{"compound": "I4/mmm Ba4Sb2O (101) on F-43m ScNiSb (110)", "method": "ML-r2SCAN+rVV10", "remark": "this method failed a lab check", "interface separation energy [J/m²]": 1.12}
{"compound": "P4_2/mnm TaO2 (100) on Ibam SiSe2 (010)", "method": "ML-r2SCAN+rVV10", "remark": "this method failed a lab check", "interface separation energy [J/m²]": 0.20}
{"compound": "Fm-3m Au(111) on Cmc21 BaZnF4(110), fit 3", "method": "ML-r2SCAN+rVV10", "remark": "this method failed a lab check", "interface separation energy [J/m²]": 0.51}
{"compound": "P6_3/mmc Ti3Al (0001) on P4_2/n Zr3Si (110)", "method": "ML-r2SCAN+rVV10", "remark": "this method failed a lab check", "interface separation energy [J/m²]": 3.80}
{"compound": "P4/mmm FePt (100) on R-3c LaAlO3 (11-20)", "method": "ML-r2SCAN+rVV10", "remark": "this method failed a lab check", "interface separation energy [J/m²]": 1.77}
{"compound": "Fd-3m ZnGa2O4 (111) on F-43m InP (110), fit 2", "method": "ML-r2SCAN+rVV10", "remark": "this method failed a lab check", "interface separation energy [J/m²]": 1.69}
{"compound": "Fm-3m MnO (100) on R-3m BaTiF6 (10-10)", "method": "ML-r2SCAN+rVV10", "remark": "this method failed a lab check", "interface separation energy [J/m²]": 0.51}
{"compound": "Fm-3m Al (110) on P6_3/mmc SrCuAs (10-10)", "method": "ML-r2SCAN+rVV10", "remark": "this method failed a lab check", "interface separation energy [J/m²]": 1.25}
{"compound": "Cmcm YGe(111) on I41/a HfGeO4(103)", "method": "ML-r2SCAN+rVV10", "remark": "this method failed a lab check", "interface separation energy [J/m²]": 2.37}
{"compound": "Fm-3m CaO (100) on R-3m NiCl2 (0001)", "method": "ML-r2SCAN+rVV10", "remark": "this method failed a lab check", "interface separation energy [J/m²]": 0.34}
{"compound": "Fm-3m MgO (100) on Fddd TiGe2 (010)", "method": "ML-r2SCAN+rVV10", "remark": "this method failed a lab check", "interface separation energy [J/m²]": 0.52}
{"compound": "R-3m NaHoS2 (10-14) on Ia-3 Y2O3 (110)", "method": "ML-r2SCAN+rVV10", "remark": "this method failed a lab check", "interface separation energy [J/m²]": 1.26}
{"compound": "Im-3m Li (100) on I4_1/amd Mo2N (001)", "method": "ML-r2SCAN+rVV10", "remark": "this method failed a lab check", "interface separation energy [J/m²]": 2.13}
{"compound": "Fm-3m Co2MnGe(111) on P-6m2 WC(11-20)", "method": "ML-r2SCAN+rVV10", "remark": "this method failed a lab check", "interface separation energy [J/m²]": 5.31}
{"compound": "F-43m ZnTe(110) on Pnma TiSi(001)", "method": "ML-r2SCAN+rVV10", "remark": "this method failed a lab check", "interface separation energy [J/m²]": 1.05}
{"compound": "Pm-3m LaSn3 (100) on R-3m RbTbSe2 (10-14)", "method": "ML-r2SCAN+rVV10", "remark": "this method failed a lab check", "interface separation energy [J/m²]": 0.71}